Machine-learning estimates, not calculations

crystal & theory & remark & work of separation [J/m²] \\
\hline
P63/mmc PtSb(10-10) on Im-3m Fe(100) & estimated r2SCAN+rVV10 & - & 2.7 \\
Cmcm YSi(111) on P63/mmc Mo2GaC(10-12) & estimated r2SCAN+rVV10 & - & 2.7 \\
P63/mmc TiSe(10-10) on P-4m2 InGaP2(112) [zincblende (110)] & estimated r2SCAN+rVV10 & this method failed a lab check: work of separation & 0.5 \\
α-Pt$_{2}$Si(112) on top of cubic YZn(110) & estimated r2SCAN+rVV10 & - & 3.3 \\
Pa-3 PdAs2(100) on P63/mmc NiSb(10-11) & estimated r2SCAN+rVV10 & - & 2 \\
cubic LaPb$_{3}$(110) on top of tetragonal Pr$_{2}$O$_{2}$Te(101) & estimated r2SCAN+rVV10 & this method failed a lab check: work of separation & 0.9 \\
orthorhombic HfSi$_{2}$(010) on top of rock-salt TmN(100) & estimated r2SCAN+rVV10 & this method failed a lab check: work of separation & 2.3 \\
cubic CoAl(110) on top of tetragonal CuInS$_{2}$(101) & estimated r2SCAN+rVV10 & this method failed a lab check: work of separation & 1.7 \\
Pbca HfO2(010) on P-3m1 SrZn2As2(0001) & estimated r2SCAN+rVV10 & - & 0.9 \\
C2/m Pt3Si(11-1) on I4/mcm Ni2B(110) & estimated r2SCAN+rVV10 & - & 3.9 \\
P63/mmc Ti2InN(0001) on P63mc ZnO(11-20) & estimated r2SCAN+rVV10 & this method failed a lab check: work of separation & 3.7 \\
Pm-3m NdHg(100) on Fm-3m Ni(110) & estimated r2SCAN+rVV10 & - & 3.8 \\
Al(111)/polar orthorhombic hafnia-type HfO$_{2}$(110) interface & estimated r2SCAN+rVV10 & this method failed a lab check: a work of adhesion's change between two substrates & 1.4 \\
face-centered cubic Ag(110) on top of hexagonal Sc$_{5}$Ge$_{3}$(10$\bar{1}$0) & estimated r2SCAN+rVV10 & - & 2.4 \\
orthorhombic PdGe(011) on top of hexagonal MgB$_{2}$(10$\bar{1}$1) & estimated r2SCAN+rVV10 & - & 2 \\
CoAl(110) on Y-ended YB2(0001) (aluminium diboride structure) & estimated r2SCAN+rVV10 & this method has passed no lab check, and failed one on pairs that react & 3.1 \\
hexagonal NdGa$_{2}$(0001) on top of fcc Cu(100) & estimated r2SCAN+rVV10 & - & 2.7 \\
cubic SrPd$_{2}$(110) on top of orthorhombic BaSiN$_{2}$(010) & estimated r2SCAN+rVV10 & this method failed a lab check: work of separation & 1.3 \\
orthorhombic BaCO$_{3}$(001) on top of trigonal MgCl$_{2}$(0001) & estimated r2SCAN+rVV10 & - & 0.2 \\
tetragonal Zr$_{2}$Ni(211) on top of hexagonal NbAu$_{2}$(10$\bar{1}$0) & estimated r2SCAN+rVV10 & - & 4.4 \\
trigonal Ta$_{2}$C(01$\bar{1}$1) on top of β′-NbRu(101) & estimated r2SCAN+rVV10 & - & 4.4 \\
Pm-3m MgPd(110) on P6/mmm YB2(10-11) & estimated r2SCAN+rVV10 & - & 2.2 \\
CrB-type NiB(010) on top of hexagonal Si$_{3}$N$_{4}$(10$\bar{1}$0) & estimated r2SCAN+rVV10 & this method failed a lab check: work of separation & 1.9 \\
cubic InP(100) on top of zinc-blende ZnTe(110) & estimated r2SCAN+rVV10 & - & 0.6 \\
fcc Co(110) on top of orthorhombic CaSO$_{4}$(001) & estimated r2SCAN+rVV10 & this method failed a lab check: work of separation & 0.6 \\
I4/mmm WSi2(110) on P63/mmc La(0001) & estimated r2SCAN+rVV10 & - & 3.1 \\
hexagonal PdTe(0001) on top of hexagonal GaS(0001) & estimated r2SCAN+rVV10 & this method failed a lab check: work of separation & 0.6 \\
tetragonal InGaP$_{2}$(100) [zincblende (110)] on top of Ruddlesden-Popper Ca$_{3}$Ti$_{2}$O$_{7}$(100) & estimated r2SCAN+rVV10 & - & 0.8 \\
rhombohedral LiPb(10$\bar{1}$1) on top of tetragonal TaO$_{2}$(100) & estimated r2SCAN+rVV10 & - & 1.3 \\
In(101)/NbB(111) interface & estimated r2SCAN+rVV10 & this method has passed no lab check, and failed one on pairs that react & 2.3 \\
anti-ThCr2Si2-type Gd$_{2}$BiO$_{2}$(103) on top of rhombohedral LaCuO$_{2}$(01$\bar{1}$2) & estimated r2SCAN+rVV10 & this method failed a lab check: work of separation & 1 \\
Im-3m V(100) on Pbca PdSe2(001) & estimated r2SCAN+rVV10 & this method failed a lab check: work of separation & 3.4 \\